compound; symmetry; functional; cohesive energy [eV/atom]
GaSnF5; Cc; ML-r2SCAN+rVV10; 4.2
Mn2Ru2O5; C2; ML-DFT (r2SCAN); 5.1
tetragonal Zr-Pd-Al compound ZrPd7Al2; I4/mmm, tetragonal; ML-DFT (r2SCAN); 4.9
hexagonal Mg9Si4Pd3Au2; P-62m, hexagonal; ML-DFT (r2SCAN); 3.4
orthorhombic Fe2SI2; Cmcm, orthorhombic; ML-r2SCAN+rVV10; 3.5
monoclinic AgBTeS; Cc, monoclinic; ML-DFT (r2SCAN); 3.6
Hf3Al2Ga5Pd25; P4/mmm; ML-DFT (r2SCAN); 4.8
La2Co3; Cmce; ML-DFT (r2SCAN); 4.4
rhombohedral NaBePO4; R3, rhombohedral; ML-DFT (r2SCAN); 5.5
tetragonal LiTa4C4 (lithium tantalum carbide); I4/m, tetragonal; ML-DFT (r2SCAN); 7.5
trigonal SrLa3ZnSn2Au9; P-3, trigonal; ML-DFT (r2SCAN); 4.0
orthorhombic Ir5Ge3Te; Cmcm, orthorhombic; ML-DFT (r2SCAN); 5.7
YMgZn; P-62m; ML-DFT (r2SCAN); 2.7
triclinic FeWBi4C6O6F26; P1, triclinic; ML-r2SCAN+rVV10; 4.6
tetragonal Zn3In6SiP4Se8; I-4, tetragonal; ML-DFT (r2SCAN); 3.2
CaMo2O7; Pa-3; ML-DFT (r2SCAN); 5.8
monoclinic SrN3 (strontium nitride); C2/m, monoclinic; ML-DFT (r2SCAN); 4.5
hexagonal SrGd3LuSi3O13; P6_3, hexagonal; ML-DFT (r2SCAN); 6.8
Sc8RhPd2; C2/m; ML-DFT (r2SCAN); 4.7
triclinic Sc2TiO5 (scandium titanium oxide); P1, triclinic; ML-DFT (r2SCAN); 7.0
NaMgBr2F; Pnma; ML-DFT (r2SCAN); 3.6
trigonal Y-Hf-Zr-Ru compound YHf2ZrRu2; P3m1, trigonal; ML-DFT (r2SCAN); 6.3
hexagonal TmTcGe (thulium technetium germanide); P-62m, hexagonal; ML-DFT (r2SCAN); 5.5
trigonal Sc22Hf16N39 (scandium hafnium nitride); P3m1, trigonal; ML-r2SCAN+rVV10; 7.2
V4Zr3S; P63/mmc; ML-DFT (r2SCAN); 5.3
NaAg3S2; C2/m; ML-DFT (r2SCAN); 3.0
tetragonal Fe-Ir-Co-Al compound FeIr4CoAl2; P4/mmm, tetragonal; ML-DFT (r2SCAN); 6.2
tetragonal ordered CdSe0.2S0.8; I-4, tetragonal; ML-DFT (r2SCAN); 2.8
monoclinic Zr2V2C3 (zirconium vanadium carbide); C2/m, monoclinic; ML-DFT (r2SCAN); 7.0
monoclinic La-Ga-Au-Th compound LaGaAuTh2; P2_1/m, monoclinic; ML-DFT (r2SCAN); 5.0
tetragonal CoNi3As4 (cobalt nickel arsenide); I4/mmm, tetragonal; ML-DFT (r2SCAN); 3.9
monoclinic Ca-Sc compound Ca5Sc2; C2/c, monoclinic; ML-DFT (r2SCAN); 2.5